| crystal | symmetry | system | functional | result |
|---|---|---|---|---|
| LaMg3 | #166 | - | ML-DFT (r2SCAN) | density of states at the Fermi level 0.70 per eV per atom |
| Cd2IrLa | #194 | - | ML-DFT (r2SCAN) | Pugh ratio (K/G) 3.49 |
| K2Pb4O7 | P-1 | (001) surface | ML-DFT (r2SCAN) | filled surface-state position with respect to the VB maximum 0.487 eV |
| Mg2MoO7Te | #4 | - | ML-r2SCAN shifted to the HSE06 gap | n_∞ 1.90 |